Learned estimates of DFT results for known or invented materials.

At the ML-HSE06 hybrid DFT level, Si incorporated on the Al sublattice in Al4C2SeS in I-4, #82 (remark: further charges may be stable) shows a transition level above valence band (+1/0) of 2.22 eV.
According to ML-DD-RSH-CAM, a Br vacancy in LaBi2O4Br in P4/mmm, #123 (remark: further charges may be stable) has a transition level above valence band (+1/0) of 2.79 eV.
At the ML-HSE06 hybrid DFT level, I on Se's site in Bi2Se3 in C2/m (remark: further charges may be stable) shows a transition level above valence band (+1/0) of 0.83 eV.
At the ML-r²SCAN+rVV10 with HSE06 band edges level, I incorporated on the Te sublattice in cadmium telluride in F-43m, #216 (remark: further charges may be stable) shows a transition level above valence band (+1/0) of 1.56 eV.
At the ML-DD-RSH-CAM level, La incorporated on the Ca sublattice in CaGa4S7 in Pmn21, #31 (remark: further charges may be stable) shows a transition level above valence band (+1/0) of 3.74 eV.
According to ML-HSE06 hybrid DFT, Cl incorporated on the O sublattice in GdYH2O2 in Pmc21, #26 (remark: further charges may be stable) has a transition level above valence band (+1/0) of 4.14 eV.
According to ML-r²SCAN with HSE06 band edges, Al incorporated on the Mg sublattice in dimagnesium carbide in Fm-3m, #225 (remark: further charges may be stable) has a transition level above valence band (+1/0) of 1.36 eV.
According to ML-r²SCAN+rVV10 with HSE06 band edges, the Te self-interstitial in Y2Te2S in R-3m, #166 (remark: further charges may be stable) has a transition level above valence band (+1/0) of 0.38 eV.
According to ML-r²SCAN with HSE06 band edges, F incorporated on the O sublattice in cubic zirconium tungstate in P213, #198 (remark: further charges may be stable) has a transition level above valence band (+1/0) of 4.01 eV.
At the ML-HSE06 hybrid DFT level, Cl on Te's site in MoTe2 in P63/mmc (remark: further charges may be stable) shows a transition level above valence band (+1/0) of 0.85 eV.
According to ML-HSE06 hybrid DFT, Hf incorporated on the Dy sublattice in Sr2DyNbO6 in P21/c, #14 (remark: further charges may be stable; 4f levels left out) has a transition level above valence band (+1/0) of 4.48 eV.
At the ML-HSE06 hybrid DFT level, Li incorporated on the Cd sublattice in Mg2HgCdSe4 in I-42m, #121 (remark: further charges may be stable) shows a transition level above valence band (+1/0) of 0.23 eV.
According to ML-HSE06 hybrid DFT, Se vacancy in InSiSe3 in P-31m (remark: further charges may be stable) has a transition level above valence band (+1/0) of 0.73 eV.
According to ML-HSE06 hybrid DFT, Al incorporated on the Be sublattice in Zn3BeS4 in I-42m, #121 (remark: further charges may be stable) has a transition level above valence band (+1/0) of 3.86 eV.
At the ML-HSE06 hybrid DFT level, F incorporated on the O sublattice in Ba4SrO5 in I4/m, #87 (remark: further charges may be stable) shows a transition level above valence band (+1/0) of 3.52 eV.
According to ML-HSE06 hybrid DFT, an O vacancy in Gd2Ag2O2TeSe in P4mm, #99 (remark: further charges may be stable) has a transition level above valence band (+1/0) of 1.47 eV.
At the ML-r²SCAN with HSE06 band edges level, antisite H on the C sublattice in C15H14BrNO3 in P-1, #2 (remark: further charges may be stable) shows a transition level above valence band (+1/0) of 0.93 eV.
According to ML-HSE06 hybrid DFT, Nb incorporated on the Hf sublattice in Cu2HfTe2Se in C2/m, #12 (remark: further charges may be stable) has a transition level above valence band (+1/0) of 0.14 eV.
According to ML-HSE06 hybrid DFT, H at an interstitial site in Ta2Pd3Se8 in Pbam, #55 (remark: further charges may be stable) has a transition level above valence band (+1/0) of 0.96 eV.
At the ML-r²SCAN with HSE06 band edges level, interstitial H in GeO2 in Pbcn (remark: further charges may be stable) shows a transition level above valence band (+1/0) of 3.97 eV.
At the ML-DD-RSH-CAM level, O vacancy in CsTlO2 in I-42d (remark: further charges may be stable) shows a transition level above valence band (+1/0) of 2.28 eV.
According to ML-HSE06 hybrid DFT, N incorporated on the P sublattice in SrCaP2 in P-62m, #189 (remark: further charges may be stable) has a transition level above valence band (+1/0) of 0.24 eV.
According to ML-DD-RSH-CAM, Zr incorporated on the Sc sublattice in ScInS3 in P21/m, #11 (remark: further charges may be stable) has a transition level above valence band (+1/0) of 2.55 eV.
At the ML-DD-RSH-CAM level, O on N's site in ScN in Fm-3m (remark: further charges may be stable) shows a transition level above valence band (+1/0) of 0.94 eV.
According to ML-DD-RSH-CAM, H incorporated on the O sublattice in Sr2CuO2Br in R-3m, #166 (remark: further charges may be stable) has a transition level above valence band (+1/0) of 3.60 eV.
According to ML-HSE06 hybrid DFT, the Sb self-interstitial in GST124 in R3m, #160 (remark: further charges may be stable) has a transition level above valence band (+1/0) of 0.36 eV.
According to ML-HSE06 hybrid DFT, Ga incorporated on the Cu sublattice in La3CuGeS7 in P63, #173 (remark: further charges may be stable) has a transition level above valence band (+1/0) of 1.83 eV.
According to ML-DD-RSH-CAM, the Al self-interstitial in Al3Ga3CuO10 in P4122, #91 (remark: further charges may be stable) has a transition level above valence band (+1/0) of 5.10 eV.
According to ML-r²SCAN with HSE06 band edges, Al on Si's site in Ti2Pt2SnSi in Pm (remark: further charges may be stable) has a transition level above valence band (+1/0) of 0.04 eV.
At the ML-r²SCAN with HSE06 band edges level, an O vacancy in Bi2Se6O21 in P-1, #2 (remark: further charges may be stable) shows a transition level above valence band (+1/0) of 1.40 eV.
According to ML-r²SCAN with HSE06 band edges, interstitial O in Cs3TaO3(O2) in Cm (remark: further charges may be stable) has a transition level above valence band (+1/0) of 0.82 eV.